Approximate values from a learned model for materials that may not exist (not calculations):

formula & space group & case & functional & remark & result \\
\hline
Nb$_3$Si$_3$C & Cmcm & (Si_Nb + Nb_Si) defect complex, charge: 0 & ML-r²SCAN & - & antisite pair formation energy (nearby sites) 4.1 eV \\
Li5ICl4 & Amm2 & - & ML-HSE & - & predicted E$_{gap}$ 5.4 eV \\
Sr4Pt9Al24 & P-1 & - & ML-r²SCAN & - & bare plasma frequency ω$_{pl}$ 3.2 eV \\
Y$_2$Pt$_9$Al & Cmmm & - & ML-r²SCAN & - & formation energy from the elements -0.9 eV/atom \\
Al$_2$O$_3$–Ta$_2$O$_5$–SiO$_2$–SrO glass (41.9 mol% Al$_2$O$_3$, 29.1 mol% Ta$_2$O$_5$, 22.2 mol% SiO$_2$, 6.8 mol% SrO) & - & - & ML-HSE & a learned potential made the glass & predicted bandgap with tail states 5.0 eV \\
Sr$_6$CuAg & P$\bar{3}$1c & (0001) facet & ML-r²SCAN & - & r2SCAN-calculated adsorption energy E$_{ads}$ for CH$_3$ 0.1 eV \\
PdPb2 on Si(001), with segregated Zr & - & - & ML-r²SCAN & - & interface energy 0.5 J m-2 \\
Y$_4$RuPt$_2$Tl & R$\bar{3}$m & (01$\bar{1}$2) facet & ML-r²SCAN & - & E$_{surf}$ 1.2 J m-2 \\